Surrogate-model predictions

Q: What does ML-estimated r²SCAN+rVV10 give for YRh2 (111) [Fd-3m] on top of VRh3 (110) [Pm-3m]?
A: The ideal work of separation is 4.5 J m-2.

Task: estimate the ML-estimated r²SCAN+rVV10 result for MnAl (201) [P4/mmm] on top of Cr3C2 (100) [Pnma].
Answer: ideal work of separation 4.4 J m-2

Q: What does ML-estimated r²SCAN+rVV10 give for VB2 (10-11) [P6/mmm] on top of PdF4 (110) [Fdd2] (remark: this method failed a lab check: work of separation)?
A: The ideal work of separation is 3.6 J m-2.

Q: What does ML-estimated r²SCAN+rVV10 give for P6/mmm HfB2(10-11) on Pm-3m BaNbO3(100)?
A: The ideal work of separation is 2.6 J m-2.

Task: estimate the ML-estimated r²SCAN+rVV10 result for Ru (0001)/Ti2N (101) (remark: this method has passed no lab check, and failed one on pairs that react).
Answer: ideal work of separation 4.1 J m-2

Task: estimate the ML-estimated r²SCAN+rVV10 result for Cu3Au (110) [Pm-3m] on top of BN (110) [F-43m] (remark: this method failed a lab check: work of separation).
Answer: ideal work of separation 1.7 J m-2

Task: estimate the ML-estimated r²SCAN+rVV10 result for ZnAl2Te4 (100) [I-4] on top of SrF2 (110) [Fm-3m].
Answer: ideal work of separation 0.2 J m-2

Q: What does ML-estimated r²SCAN+rVV10 give for Cu(001) on W-ended WC(0001) (tungsten carbide structure) (remark: this method has passed no lab check, and failed one on pairs that react)?
A: The ideal work of separation is 4.5 J m-2.

Q: What does ML-estimated r²SCAN+rVV10 give for TiB2 (10-12) [P6/mmm] on top of PtO2 (100) [Pnnm] (remark: this method failed a lab check: work of separation)?
A: The ideal work of separation is 4.6 J m-2.

Task: estimate the ML-estimated r²SCAN+rVV10 result for Ba3Nb2O8 (01-12) [R-3m] on top of MgB7 (010) [Imma].
Answer: ideal work of separation 1.6 J m-2

Task: estimate the ML-estimated r²SCAN+rVV10 result for VS4 (11-1) [C2/c] on top of TiO2 (101) [P4_2/mnm].
Answer: ideal work of separation 0.3 J m-2

Q: What does ML-estimated r²SCAN+rVV10 give for NbRh3 (100) [Pm-3m] on top of PtSi (011) [Pnma]?
A: The ideal work of separation is 3.9 J m-2.

Q: What does ML-estimated r²SCAN+rVV10 give for Ta2Ni (211) [I4/mcm] on top of TbMg (100) [Pm-3m]?
A: The ideal work of separation is 3.4 J m-2.

Q: What does ML-estimated r²SCAN+rVV10 give for LaMg2 (111) [Fd-3m] on top of PtSi (100) [Pnma]?
A: The ideal work of separation is 3.2 J m-2.

Task: estimate the ML-estimated r²SCAN+rVV10 result for V3Ge (100) [Pm-3n] on top of MoP (10-10) [P-6m2].
Answer: ideal work of separation 3.8 J m-2

Q: What does ML-estimated r²SCAN+rVV10 give for Ni (111) [Fm-3m] on top of BaCu2Se2 (101) [Pnma] (remark: this method failed a lab check: work of separation)?
A: The ideal work of separation is 2 J m-2.

Task: estimate the ML-estimated r²SCAN+rVV10 result for HfB12 (110) [Fm-3m] on top of CoSi2 (110) [Fm-3m].
Answer: ideal work of separation 4.2 J m-2

Q: What does ML-estimated r²SCAN+rVV10 give for MgB4 (101) [Pnma] on top of BaAgP (10-10) [P6_3/mmc]?
A: The ideal work of separation is 1.3 J m-2.

Task: estimate the ML-estimated r²SCAN+rVV10 result for Pd (100) [Fm-3m] on top of YSi (111) [Cmcm].
Answer: ideal work of separation 4 J m-2

Task: estimate the ML-estimated r²SCAN+rVV10 result for R-3 ZnSnF6(01-12) on P3121 GaPO4(0001).
Answer: ideal work of separation 0.8 J m-2

Q: What does ML-estimated r²SCAN+rVV10 give for YCuS2 (100) [Pnma] on top of InGaP2 (001) [P-4m2] [zincblende (100)]?
A: The ideal work of separation is 0.7 J m-2.

Task: estimate the ML-estimated r²SCAN+rVV10 result for SrPd2 (100) [Fd-3m] on top of Y3Ge5 (011) [Fdd2].
Answer: ideal work of separation 2.6 J m-2

Task: estimate the ML-estimated r²SCAN+rVV10 result for P213 PtAl(100) on Pnma Nb2C(100).
Answer: ideal work of separation 3.2 J m-2

Task: estimate the ML-estimated r²SCAN+rVV10 result for CaCN2 (01-12) [R-3m] on top of HfO2 (100) [P4_2/nmc].
Answer: ideal work of separation 2 J m-2